(120)-oriented tetragonal BeCdSi2P4 surface (space group I-4, No. 82), from the bulk band edges
functional: ML-r2SCAN+rVV10
ionization potential: 5.6 eV

trigonal barium magnesium phosphide (BaMg2P2) (space group P-3m1, No. 164), (10-11) surface, from the bulk band edges
functional: ML-r2SCAN+rVV10
ionization potential: 3.8 eV

TlCrF6 (space group R-3), (0001) surface, from the bulk band edges
functional: ML-DFT-HSE06
ionization potential: 9.9 eV

(100)-oriented monoclinic Mn2Al2CoB4O12 surface (space group C2/c, No. 15), from the bulk band edges
functional: ML-DFT-HSE06
ionization potential: 6.0 eV

(110)-oriented monoclinic CaCuGe2O6 surface (space group C2/c, No. 15), from the bulk band edges
functional: ML-DFT-HSE06
ionization potential: 7.9 eV

(011)-oriented triclinic MnBiO3F surface (space group P-1, No. 2), from the bulk band edges
functional: ML-DFT-r2SCAN
ionization potential: 5.9 eV

rhombohedral sodium vanadium nitride (NaVN2) (space group R3, No. 146), (10-14) surface, from the bulk band edges
functional: ML-DFT-r2SCAN
ionization potential: 4.5 eV

(111)-oriented cubic Cs2SeCl6 surface (space group Fm-3m, No. 225), from the bulk band edges
functional: ML-DFT-HSE06
ionization potential: 6.8 eV

Ba2Ni2P2O9 (space group P21/c), (001) surface, from the bulk band edges
functional: ML-DFT-HSE06
ionization potential: 6.6 eV

Be4NiO5 (space group Cmc21), (100) surface, from the bulk band edges
functional: ML-DFT-HSE06
ionization potential: 7.2 eV

monoclinic strontium cobalt telluride (Sr3Co2Te6) (space group C2/c, No. 15), (11-1) surface, from the bulk band edges
functional: ML-DFT-HSE06
ionization potential: 4.9 eV

(11-24)-oriented hexagonal Mg3(BO3)P surface (space group P63/mmc, No. 194), from the bulk band edges
functional: ML-DFT-HSE06
ionization potential: 4.8 eV

triclinic terbium copper tin selenide (Tb3CuSnSe7) (space group P1, No. 1), (11-1) surface, from the bulk band edges
functional: ML-DFT-HSE06
remark: 4f levels left out
ionization potential: 6.0 eV

tetragonal barium plutonium sulfide (Ba2PuS4) (space group I4/mmm, No. 139), (001) surface, from the bulk band edges
functional: ML-DFT-HSE06
ionization potential: 4.8 eV

(100)-oriented monoclinic BaB2F8 surface (space group C2/m, No. 12), from the bulk band edges
functional: ML-DFT-r2SCAN
ionization potential: 10.2 eV

monoclinic actinium rhodium fluoride (AcRhF7) (space group P21, No. 4), (001) surface, from the bulk band edges
functional: ML-DFT-r2SCAN
ionization potential: 8.4 eV